formula, theory, work per unit area to rigidly separate the interface [J/m^2]
monolayer BiOBr on Al(100), ML-r²SCAN+rVV10, 0.26
monolayer GeS on Pt(111), ML-r²SCAN+rVV10, 2.30
purple plague (111)–1L germanium monosulfide interface, ML-r²SCAN+rVV10, 1.24
monolayer MoS2 on In(001), ML-r²SCAN+rVV10, 0.43
thallium(10-10)–1L WSSe (S side down) interface, ML-r²SCAN+rVV10, 0.41
cadmium(10-10)–1L hafnium diselenide interface, ML-r²SCAN+rVV10, 0.43
titanium diselenide–1L molybdenum diselenide interface, ML-r²SCAN+rVV10, 0.28
gold(100)–1L hafnium disulfide interface, ML-r²SCAN+rVV10, 0.63
tungsten(111)–1L zirconium trisulfide interface, ML-r²SCAN+rVV10, 5.23
monolayer MoSSe (S side down) on Rh(110), ML-r²SCAN+rVV10, 1.83
zirconium(0001)–1L α-In2Se3 (tetrahedral indium down) interface, ML-r²SCAN+rVV10, 5.83
platinum(100)–1L antimonene interface, ML-r²SCAN+rVV10, 2.43